Compound & Symmetry & Functional & Remark & Result \\
\hline
Hf3Mg2MnTe9 & P-1 & ML-r2SCAN+rVV10 & - & gravimetric heat capacity at constant volume (298 K) 0.202 J/g·K \\
HfFe4Co & F-43m & ML-r2SCAN meta-GGA & - & L* 82.4 \\
CuSc2S4 & No. 227 & ML-r2SCAN meta-GGA & - & C11 115 GPa \\
Ba3Al2N4 & No. 2 & ML-r2SCAN + spin-orbit coupling & - & r2SCAN Eg w/ SOC 1.89 eV \\
CaCuS2 & P21 & ML-r2SCAN+U & - & ΘCW -19 K \\
HfTiSn2 & No. 221 & ML-r2SCAN meta-GGA & - & bulk modulus (K) 104 GPa \\
ThPa2C2O3 & No. 160 & ML-HSE06 hybrid DFT & - & sub-gap reflectivity R 0.245 \\
Nd3AsTe3 & I4132 & ML-HSE06 hybrid DFT & 4f levels left out & predicted Eg^dir 0.61 eV \\
SrSb2SiO6 & C2/c & ML-r2SCAN+rVV10 & - & D_calc 4.81 g/cm3 \\
ScS2 & No. 205 & ML-r2SCAN meta-GGA & - & bulk resistivity × electron mean free path 24.6 ×10⁻¹⁶ Ω m² \\
Hg2NiTeO6 & P21/c & ML-r2SCAN+U & - & D_calc 9.3 g/cm3 \\
Ce3Zn2In2Ag13Ge3 & No. 160 & ML-DFT (PBEsol) & - & maximum local magnetic moment 0.67 Bohr magnetons \\